Neural-network predictions for possibly hypothetical materials

Au(001) on NaF(110) (rock salt structure) by ML-r2SCAN+rVV10 (remark: this method failed a lab check) => work of separation W_sep 0.5 J/m²
CoAl(110) on Al-ended LiAlO2(101) (γ-LiAlO2 structure) by ML-r2SCAN+rVV10 (remark: this method failed a lab check) => work of separation W_sep 1.6 J/m²
Y(0001) on ZrO2(001) (baddeleyite structure) by ML-r2SCAN+rVV10 (remark: this method failed a lab check) => work of separation W_sep 2.4 J/m²
Ta (110) in contact with SnO2 (100) by ML-r2SCAN+rVV10 (remark: this method failed a lab check) => work of separation W_sep 4.5 J/m²
Mo (110) in contact with PbWO4 (101) by ML-r2SCAN+rVV10 (remark: this method failed a lab check) => work of separation W_sep 1.1 J/m²
Bi (0001) in contact with B-ended TaB2 (0001) by ML-r2SCAN+rVV10 (remark: this method failed a lab check) => work of separation W_sep 0.8 J/m²
Pb (001) in contact with Zr-ended CaZrO3 (010) by ML-r2SCAN+rVV10 (remark: this method failed a lab check) => work of separation W_sep 0.5 J/m²
Zn (0001) in contact with OsO2 (110) by ML-r2SCAN+rVV10 (remark: this method failed a lab check) => work of separation W_sep 1.7 J/m²
Au (111) in contact with W-ended W2B (001) by ML-r2SCAN+rVV10 (remark: this method failed a lab check) => work of separation W_sep 4.0 J/m²
NiAl (110) in contact with rutile-type TiO2 (100) by ML-r2SCAN+rVV10 (remark: this method failed a lab check) => work of separation W_sep 0.8 J/m²
Sr (001) in contact with Pd2Si (11−21) by ML-r2SCAN+rVV10 (remark: this method failed a lab check) => work of separation W_sep 2.1 J/m²
Cd (0001) in contact with WSi2 (101) by ML-r2SCAN+rVV10 (remark: this method failed a lab check) => work of separation W_sep 1.5 J/m²
Hf(0001) on LaPO4(001) (monazite structure) by ML-r2SCAN+rVV10 (remark: this method failed a lab check) => work of separation W_sep 1.5 J/m²
NiAl (110) in contact with V-ended V2AlC (0001) by ML-r2SCAN+rVV10 (remark: this method failed a lab check) => work of separation W_sep 4.4 J/m²
Pb (111) in contact with NaTaO3 (120) by ML-r2SCAN+rVV10 (remark: this method failed a lab check) => work of separation W_sep 0.3 J/m²
Ag (111) in contact with rutile-type SiO2 (100) by ML-r2SCAN+rVV10 (remark: this method failed a lab check) => work of separation W_sep 0.4 J/m²
Re (0001) in contact with RuO2 (110) by ML-r2SCAN+rVV10 (remark: this method failed a lab check) => work of separation W_sep 3.0 J/m²
Li (110) in contact with Al-ended LiAlO2 (101) by ML-r2SCAN+rVV10 (remark: this method failed a lab check) => work of separation W_sep 1.8 J/m²
V (110) in contact with VN (001) by ML-r2SCAN+rVV10 (remark: this method failed a lab check) => work of separation W_sep 3.7 J/m²
NiAl(110) on Si2N2O(110) (sinoite structure) by ML-r2SCAN+rVV10 (remark: this method failed a lab check) => work of separation W_sep 1.7 J/m²
Cu (111) in contact with MoSi-ended Mo3Si (001) by ML-r2SCAN+rVV10 (remark: this method failed a lab check) => work of separation W_sep 3.4 J/m²
Ga (010) in contact with MgTiO3 (0001) by ML-r2SCAN+rVV10 (remark: this method failed a lab check) => work of separation W_sep 0.6 J/m²
Cu(111) on Mo2C(101) (ζ-Fe2N structure) by ML-r2SCAN+rVV10 (remark: this method failed a lab check) => work of separation W_sep 3.3 J/m²
Tl(0001) on YVO4(100) (zircon structure) by ML-r2SCAN+rVV10 (remark: this method failed a lab check) => work of separation W_sep 0.5 J/m²